Rough figures, taken from calculations and perturbed at random.

For reference, the approximate r²SCAN with HSE06 band edges hole barrier for the HfIr₃/4H-SiC (000-1) metal-semiconductor junction (remark: this method failed its lab check) is 1.74 eV.
The approximate DFT (r2SCAN) number for the migration barrier (within the (0 0 1) plane) of migration of the S interstitial in ordered In₀.₅Ga₀.₅As (P-4m2, no. 115, ordered zinc-blende, neutral) is 0.4 eV.
With approximate r²SCAN+rVV10 with HSE06 band edges, the electron barrier from the lower sheet into the upper for monolayer LaOCl stacked on monolayer BiClTe is 2.18 eV.
The short answer is that the approximate LDA (VASP, on a learned potential's structure, grain ang: 13, mesh ang: 16, relaxed ang: 9) segregation energy per defect for the Σ13(320) GB of Mo (one V_Mo each at the loosely and tightly packed sites) is -1.73 eV.
Our approximate DFT (r2SCAN) estimate of the top of the highest hop in which the guest moves for diffusion of the Si(Y)-V(Y) complex in YOF (R-3m, no. 166, rhombohedral, -2 charge state) is about 1.95 eV.
For the AlSr–amorphous HfO₂ interface (remark: a learned potential made the glass), we find the approximate DFT (r2SCAN) unrelaxed work of separation to be about 1.8 J/m².
The work of separation obtained with approximate r²SCAN+rVV10 for a Pd₂Si (11-21)/AgGaTe₂ (110) junction (remark: this method failed a lab check: work of separation) is about 0.93 J/m².
The entry for manganese substituted for aluminum or gallium at the interface between Al₀.₂₅Ga₀.₇₅As and the GaAs(001) substrate (1.56·10¹⁴ at./cm²) records the approximate DFT (r2SCAN) segregation energy (from the interior of Al0.25Ga0.75As) as -0.01 eV.
For a system consisting of Sn migration by the vacancy mechanism in Au (Fm-3m, fcc, on Au's site, paired with a vacancy of Au), the approximate DFT (r2SCAN) top of the highest hop in which the guest moves is about 0.20 eV.
The approximate r²SCAN+rVV10 with HSE06 band edges valence offset (film less substrate) for the AlInAs₂ (100) [zincblende (110)]/Rb₂SnCl₆ (110) interface is about 4.0 eV.
